Estimates for ideal, clean interfaces

ZrTe(10$\bar{1}$0) [P$\bar{6}$m2] on top of LaSn$_3$(110) [Pm$\bar{3}$m] was studied in estimated r²SCAN+rVV10, where its ideal work of separation equals 0.8 J/m^2. SnNb$_2$O$_6$(100) [C2/c] on top of KAgO(101) [I4/mmm] was studied in estimated r²SCAN+rVV10, where its ideal work of separation equals 0.9 J/m^2. InTe(100) [Fm$\bar{3}$m] on top of TiH$_2$(101) [I4/mmm] was studied in estimated r²SCAN+rVV10, where its ideal work of separation equals 0.9 J/m^2. P63/mmc ZrNi3(0001) on I4/mcm Zr2Ni(110) was studied in estimated r²SCAN+rVV10, where its ideal work of separation equals 4.6 J/m^2.